# ML estimates for possibly hypothetical materials (not calculations)

Tc3H26C28N3O12 (Cc) by ML-HSE → predicted bandgap energy 3.09 eV
CaHg3Se4 (I-42m) by ML-HSE → predicted bandgap energy 0.90 eV
AuScSrTe3 (Cmcm, No. 63) by an ML model of an optimally tuned hybrid with spin-orbit coupling → predicted bandgap energy 1.00 eV
Pb3HgS4 (C2/m) by ML-DD-r2SCANH with spin-orbit coupling → predicted bandgap energy 1.12 eV
B2SeS (Pm) by ML-GW (G₀W₀@r2SCAN) → predicted bandgap energy 3.13 eV
RbMn(CO3)2 (P-421m) by ML-HSE → predicted bandgap energy 2.69 eV
TiGe2O6 (Pmmn) by ML-HSE → predicted bandgap energy 4.02 eV
AlO48SbTi22 (Cmm2, No. 35) by ML-HSE → predicted bandgap energy 3.60 eV
C20H15Br2BiMg (P-1, No. 2) by ML-HSE → predicted bandgap energy 3.38 eV
ZnCrO4 (zinc chromate(VI)) (Pmc2_1, No. 26) by ML-HSE → predicted bandgap energy 3.49 eV
AlNaP2S6 (P-31c, No. 163) by ML-GW (G₀W₀@r2SCAN) → predicted bandgap energy 4.45 eV
Al5Co4Hf2Sb2Si (C2/m, No. 12) by ML-HSE → predicted bandgap energy 0.00 eV
C35H27N3O2 (C2) by ML-HSE → predicted bandgap energy 3.46 eV
BaB3C12N3H (P-6, No. 174) by ML-HSE → predicted bandgap energy 0.00 eV
CuFeO4Pb2 (P2_1/m, No. 11) by ML-HSE → predicted bandgap energy 2.23 eV
CeK4La3S8 (R-3m, No. 166) by ML-HSE → predicted bandgap energy 3.06 eV
Ba2Sr2TeSeO12 (P-4m2) by ML-HSE → predicted bandgap energy 4.44 eV
Ba3Se11Ti4U (Cmcm, No. 63) by ML-HSE → predicted bandgap energy 0.83 eV
Sn7Ge3O20 (Cmmm) by ML-HSE → predicted bandgap energy 2.83 eV
CuPF6 (cuprous hexafluorophosphate) (R-3, No. 148) by ML-HSE → predicted bandgap energy 3.62 eV
Mg(NO3)2·6H2O (P2_1/c, No. 14) by ML-HSE → predicted bandgap energy 5.72 eV
K2Be(SeO4)2·2H2O (P21/c) by ML-HSE → predicted bandgap energy 6.00 eV
CaO7Ti2Zr (Pbam, No. 55) by ML-GW (G₀W₀@r2SCAN) → predicted bandgap energy 4.74 eV
Ag2BaCa4O8 (I4/mmm, No. 139) by ML-HSE → predicted bandgap energy 2.30 eV